Properties predicted by machine learning (not first-principles results)

Crystal & Functional & Remark & Valence band lineup (CdS0.9375Te0.0625 measured from In0.75Al0.25Sb) [eV] \\
\hline
interface of CdTe0.0625S0.9375 with Al0.25In0.75Sb, strained to GaSb (001) & ML-HSE06 + SOC & this method failed a lab check & -1.69 \\